Estimated by a model fitted to DFT

We ran ML-estimated HSE06 on B on Si's site next to N on Si's site in 4H-SiC in P63mc and found that its binding energy (positive if they attract) (B_Si(-1) + N_Si(+1) → B_Si–N_Si(0)) is 0.72 eV.
We ran ML-estimated HSE06 on Ba on the W sublattice in the first coordination shell of the P_W substitutional defect in bulk 2H-WSe2 (remark: shallow levels aren't counted) and found that its transition level above valence band (0/-1) is 0.41 eV.
We ran surrogate HSE06 on a complex of a single Li atom replacing Si and Ge at a site normally held by Si at nearest-neighbour separation in α-quartz SiO2 and found that its neutral-state association energy is 0.57 eV.
When substitutional Zn on the In sublattice beside Cl at an O site in bixbyite In2O3 is calculated with surrogate HSE06, the binding energy for Cl_O(+1) + Zn_In(+1) → Cl_O–Zn_In(+2) is 0.24 eV.
We ran surrogate r2SCAN on Sb_Si bound to a nearest-neighbour Si vacancy with charge 0 in silicon and found that its diffusion barrier is 1.3 eV.
When a complex of Be at a Ge site and a H interstitial in germanium is calculated with ML-HSE06, the binding energy for all-neutral constituents is 1.79 eV.
We ran estimated HSE06 on In on Si's site next to Mn on Si's site in β-Si3N4 in P63/m (remark: shallow levels aren't counted) and found that its ε(-1/-2) above the valence band maximum is 2.73 eV.
We ran estimated r2SCAN on the +2 state of interstitially diffusing Ta in zinc-blende CdTe and found that its energy barrier for diffusion (excluding formation) is 1.2 eV.
When Se on N moving with a neighbouring V_N [+2] in AlN in P63mc (wurtzite) is calculated with estimated HSE06, the kinetic barrier to long-range diffusion is 4.86 eV.
When a Re_Ga substitution paired with substitutional selenium on the phosphorus sublattice in zinc-blende GaP in F-43m is calculated with ML-estimated HSE06, the complex binding energy with E_F at mid-gap is 0.33 eV.
We ran ML-predicted HSE06 on an Al_Zr substitution next to Zn substituting for Hf in Hf0.5Zr0.5O2 in hafnia's polar orthorhombic form, with Hf and Zr in alternate (001) planes (remark: shallow levels aren't counted) and found that its -1/-3 charge-state transition energy above the VBM is 1.67 eV.
We ran ML-predicted r2SCAN on interstitially diffusing Ba [+2] in GaSb (zinc-blende) and found that its rate-limiting migration barrier is 1.31 eV.